CoSi on InAlAs$_{2}$ (001) by ML-DFT (r2SCAN) => γ$_{int}$ 1.8 J/m2